Estimates, from a fitted model

# ML-estimated band gap [eV]; ML-estimated linear thermal expansion coefficient [10⁻⁶/K]
CuAl0.28Ga0.72Te2 is 1.45 9.3
In0.9Mn0.1As is 0.67 6.7
Yb(GaTe2)3 is 0.76 12.9
GdY3S6 is 2.13 11.5
CsLu6OI12 is 1.01 27.6
K2In3AgS6 is 2.28 17.2
Rb3CeCl5.8Br0.2 is 3.51 27.3
KTb2Ag3Se5 is 1.72 15.4
Li2Cd3(TeO3)4 is 4.01 16.8
Al3PbI3O4 is 3.88 14.6
NaHgV0.04P0.96O4 is 3.83 18.8
SnH5CI1.97Br1.03N2 is 1.82 27.6
YPbIO2 is 3.27 14.9
Er(FeSe2)3 is 0.33 15.8
Nd3WCl2.7I0.3O6 is 3.41 12.3
Cu0.42Bi1.1Sb0.9S3 is 0.87 13.7
AgScTiO4 is 2.96 7.2
Nb3O4F [C2/c] is 0.78 7.8
GaIrSe [F-43m] is 1.10 8.8
Sn0.99Al0.0184In0.0016Ga0.02Te is 0.28 18.6
Tb9Pb5O18 is 3.19 10.2
Cs2SnI2.04F3.96 is 2.36 32.8
ZrSnTe4 is 0.36 13.2
Mg0.8517Zn0.1503Te0.97As0.028 is 2.88 5.5
Ba0.24Sr1.76ZnWO6 is 3.65 11.0
CeS0.98Se0.02F is 2.06 14.2
Al0.45Cd0.55Sb0.8Te0.2 is 1.29 6.4
CaNi0.01B5.99 is 1.32 4.9
Si0.8Ga0.2 is 0.70 6.0
Cd0.35Ga0.8Sb0.65Te0.2 is 0.67 8.2
RbAg2BiS3 is 1.54 19.7
TiMnPb2O6 is 2.51 9.0